ML-r2SCAN gives a crystalline MoAlC2 electrode on a-Al2O3 (remark: a learned potential made the glass) an unrelaxed work of adhesion of 2.01 J/m^2. ML-r2SCAN predicts that a Ti3Mo electrode on a-HfO2 (remark: a learned potential made the glass) has an unrelaxed work of adhesion of 3.81 J/m^2. ML-r2SCAN predicts that a largely disordered LuTi electrode on a-Al2O3 (remark: a learned potential made the glass) has an unrelaxed work of adhesion of 4.68 J/m^2. ML-r2SCAN gives Ti3Pt on amorphous HfO2 with 4.5 O/nm² between them (remark: a learned potential made the glass) an unrelaxed work of adhesion of 3.96 J/m^2. ML-r2SCAN gives a Zr3In electrode on a-Al2O3 (remark: a learned potential made the glass) an unrelaxed work of adhesion of 2.08 J/m^2. ML-r2SCAN predicts that a Re3Si electrode on a-Al2O3 (remark: a learned potential made the glass) has an unrelaxed work of adhesion of 1.38 J/m^2. ML-r2SCAN gives crystalline Ta3Ir on amorphous HfO2 with 2 O/nm² between them (remark: a learned potential made the glass) an unrelaxed work of adhesion of 3.68 J/m^2. ML-r2SCAN gives a largely disordered CdTc electrode on a-HfO2 (remark: a learned potential made the glass) an unrelaxed work of adhesion of 1.16 J/m^2. ML-r2SCAN predicts that a ZrRh3 electrode on a-HfO2 (remark: a learned potential made the glass) has an unrelaxed work of adhesion of 2.66 J/m^2. ML-r2SCAN predicts that a crystalline Zr3CaN4 electrode on a-Al2O3 (remark: a learned potential made the glass) has an unrelaxed work of adhesion of 1.75 J/m^2. ML-r2SCAN gives a BeSi3 electrode on a-HfO2, with 7 O/nm² at the interface (remark: a learned potential made the glass) an unrelaxed work of adhesion of 3.24 J/m^2. ML-r2SCAN gives a Ru3Ga electrode on a-ZrO2 (remark: a learned potential made the glass) an unrelaxed work of adhesion of 1.59 J/m^2. ML-r2SCAN gives a crystalline NbWC2 electrode on a-HfSiO4, with 4.5 O/nm² at the interface (remark: a learned potential made the glass) an unrelaxed work of adhesion of 1.55 J/m^2. ML-r2SCAN gives a W3Nb electrode on a-HfO2, with 2 O/nm² at the interface (remark: a learned potential made the glass) an unrelaxed work of adhesion of 3.25 J/m^2. ML-r2SCAN gives a Ti3Sn electrode on a-Al2O3 (remark: a learned potential made the glass) an unrelaxed work of adhesion of 1.63 J/m^2. ML-r2SCAN predicts that a BeNi electrode on a-ZrO2 (remark: a learned potential made the glass) has an unrelaxed work of adhesion of 2.87 J/m^2. ML-r2SCAN gives a crystalline TaZrN2 electrode on a-HfSiO4, with 2 O/nm² at the interface (remark: a learned potential made the glass) an unrelaxed work of adhesion of 1.36 J/m^2. ML-r2SCAN predicts that crystalline Pb3Nb on amorphous Al2O3 (remark: a learned potential made the glass) has an unrelaxed work of adhesion of 0.42 J/m^2. ML-r2SCAN gives a crystalline Ti3ZrN4 electrode on a-HfO2, with 4.5 O/nm² at the interface (remark: a learned potential made the glass) an unrelaxed work of adhesion of 4.59 J/m^2. ML-r2SCAN gives a CoNb electrode on a-HfO2 (remark: a learned potential made the glass) an unrelaxed work of adhesion of 2.90 J/m^2. ML-r2SCAN gives a crystalline YZrN2 electrode on a-Al2O3 (remark: a learned potential made the glass) an unrelaxed work of adhesion of 1.92 J/m^2. ML-r2SCAN predicts that crystalline V3AlN4 on amorphous ZrO2 (remark: a learned potential made the glass) has an unrelaxed work of adhesion of 2.12 J/m^2. ML-r2SCAN predicts that a largely disordered HfY electrode on a-Al2O3 (remark: a learned potential made the glass) has an unrelaxed work of adhesion of 4.53 J/m^2. ML-r2SCAN gives an IrY electrode on a-HfO2 (remark: a learned potential made the glass) an unrelaxed work of adhesion of 3.20 J/m^2.